anti-CdI2-type Ta₂C(011̄1) covered by Pt(001) by ML-r²SCAN+rVV10 (remark: this method failed a lab check) -> work of separation 5.07 J/m2